Estimates, from a fitted model

# ML-estimated bandgap [eV]; ML-estimated room-temperature thermal conductivity [W/(cm K)]; ML-estimated θ_D [K]
CdGa<sub>2</sub>SeS<sub>3</sub> (space group P1) is 3.12 0.0212 262
SeGe<sub>2</sub>O<sub>6</sub> is 4.72 0.0486 371
tin(IV) chloride is 4.64 0.0125 135
YCrSbIO<sub>4</sub> is 1.85 0.0173 320
La<sub>0.96</sub>Fe<sub>0.96</sub>Mn<sub>0.04</sub>O<sub>3</sub> is 2.06 0.054 463
In<sub>2</sub>SiTe is 0.98 0.0383 217
CaCe<sub>2</sub>Se<sub>4</sub> is 1.86 0.0126 236
Pb0.8Sr0.2O (space group P4/nmm) is 2.48 0.0201 184
Tl<sub>2</sub>Pd<sub>2</sub>O<sub>7</sub> is 1.24 0.061 325
Te<sub>0.995</sub>S<sub>0.005</sub> is 0.37 0.0188 151
IrO<sub>1.5</sub>S<sub>0.5</sub> is 1.40 0.179 362
Ba2FeP2O8 is 3.34 0.0218 364
Ga<sub>1.88</sub>In<sub>0.12</sub>SiPbSe<sub>6</sub> is 2.17 0.0063 193
CaLi2SnS4 is 2.99 0.0235 300
Ag<sub>2</sub>Zn<sub>2</sub>S<sub>3</sub> (space group C2/c) is 2.10 0.0067 227
In<sub>32</sub>As<sub>6</sub>S<sub>21</sub> is 1.21 0.0139 213